Machine-learning estimates, not calculations

When $\mathrm{Mn_{i}}$ migration in wurtzite AlN (1+ charge state) is calculated with estimated r2SCAN, the migration barrier is 2.61 eV.
When $\mathrm{I_{i}}$ migration in zinc-blende GaSb (1+ charge state) is calculated with estimated r2SCAN, the migration barrier is 1.05 eV.
When $\mathrm{Ta_{i}}$ migration in cuprite Cu$_{2}$O (5+ charge state) is calculated with ML-estimated r2SCAN, the migration barrier is 1.29 eV.
We ran ML-predicted r2SCAN on $\mathrm{Au_{i}}$ migration in polar orthorhombic HfO$_{2}$ (neutral charge state) and found that its migration barrier is 1.27 eV.